# Neural-network predictions for real and hypothetical materials

Q: What does ML-r²SCAN+rVV10 shifted to the HSE06 gap give for C20H22Br2NiAl2O2 in P-1?
A: The refractive index in the long-wavelength limit is 1.77.

Task: estimate the ML-r²SCAN+rVV10 shifted to the HSE06 gap result for monoclinic C6F8Ge2S4 in C2, no. 5.
Answer: refractive index in the long-wavelength limit 1.85